Approximate values from a learned model for materials that may not exist

With ML-r2SCAN, we obtain for Ru2Cu in I4/mcm, No. 140 an E_f of 0.2 eV per atom.